Estimated by a model fitted to DFT

cubic FeNi3(110) grown on monoclinic CuAl(11-2) / ML-estimated r2SCAN+rVV10 / work of separation (WoS): 4.1 J/m2
P-3m1 Ag2F(01-11) on F-43m AlSb(110) / ML-estimated r2SCAN+rVV10 (remark: this method failed a lab check: work of separation) / work of separation (WoS): 1.8 J/m2
R-3m RbHoS2(11-20) on Pnma YCuS2(001) / ML-estimated r2SCAN+rVV10 / work of separation (WoS): 0.5 J/m2
orthorhombic Nb3B4(001) grown on orthorhombic MgGeN2(100) / ML-estimated r2SCAN+rVV10 (remark: this method failed a lab check: work of separation) / work of separation (WoS): 2.9 J/m2
monoclinic Nb2Se(001) grown on cubic TiRu(110) / ML-estimated r2SCAN+rVV10 / work of separation (WoS): 2.3 J/m2
hexagonal Mg(10-11) grown on ζ-Fe2N-type W2C(111) / ML-estimated r2SCAN+rVV10 / work of separation (WoS): 3 J/m2
Pm-3m HoTl(100) on I-42d AgAlTe2(101) / ML-estimated r2SCAN+rVV10 (remark: this method failed a lab check: work of separation) / work of separation (WoS): 1.9 J/m2
body-centered cubic W(110) grown on cubic Li2Te(110) / ML-estimated r2SCAN+rVV10 (remark: this method failed a lab check: work of separation) / work of separation (WoS): 1.4 J/m2